* Cr3Si4O12 (space group C2): ML-r2SCAN+U (remark: without LO-TO splitting) highest phonon wavenumber at q = 0 (without LO–TO splitting) 1141 1/cm
* Bi4Sr3Ba9As12 (space group C2/c): ML-r2SCAN+rVV10 (remark: without LO-TO splitting) highest phonon wavenumber at q = 0 (without LO–TO splitting) 193 1/cm
* SbTiO2N (space group I212121): ML-r2SCAN meta-GGA (remark: without LO-TO splitting) highest phonon wavenumber at q = 0 (without LO–TO splitting) 826 1/cm
* LaLi4NaKAs3 (space group P2/m): ML-r2SCANh (remark: without LO-TO splitting) highest phonon wavenumber at q = 0 (without LO–TO splitting) 390 1/cm
* AgNd2LiO6 (space group P21/c): ML-r2SCAN meta-GGA (remark: without LO-TO splitting) highest phonon wavenumber at q = 0 (without LO–TO splitting) 638 1/cm
* Al2Si3Ge6Bi6Se30 (space group P-1): ML-r2SCAN+rVV10 (remark: without LO-TO splitting) highest phonon wavenumber at q = 0 (without LO–TO splitting) 465 1/cm
* CuAg3F7 (space group Cm): ML-r2SCAN meta-GGA (remark: without LO-TO splitting) highest phonon wavenumber at q = 0 (without LO–TO splitting) 469 1/cm
* Ho2ErGe3F21 (space group P63/mmc): ML-r2SCAN meta-GGA (remark: without LO-TO splitting) highest phonon wavenumber at q = 0 (without LO–TO splitting) 731 1/cm
* MnCo3Se4 (space group P-4m2): ML-r2SCAN+rVV10 (remark: without LO-TO splitting) highest phonon wavenumber at q = 0 (without LO–TO splitting) 268 1/cm
* KSiB3 (space group P63/mmc): ML-r2SCAN meta-GGA (remark: without LO-TO splitting) highest phonon wavenumber at q = 0 (without LO–TO splitting) 1018 1/cm
* CdZnSiGeAs4 (space group R3): ML-r2SCAN meta-GGA (remark: without LO-TO splitting) highest phonon wavenumber at q = 0 (without LO–TO splitting) 377 1/cm
* GaIrNiF6 (space group C2/c): ML-r2SCAN+U (remark: without LO-TO splitting) highest phonon wavenumber at q = 0 (without LO–TO splitting) 559 1/cm